Within ML-hybrid DFT (HSE06), K<sub>4</sub>PdAs<sub>2</sub>S<sub>8</sub> [P2/c] is found to have an optical dielectric constant of 4.07. Cu<sub>18</sub>Sc<sub>17</sub>VO<sub>36</sub> [P1] was studied in ML-DFT (r2SCAN), where its optical dielectric constant equals 5.48.